Surrogate-model predictions for materials that may not exist

ZnSrAsH (P222) | ML-r2SCAN + spin-orbit coupling | band gap E_g including spin-orbit coupling (r2SCAN) 1.50 eV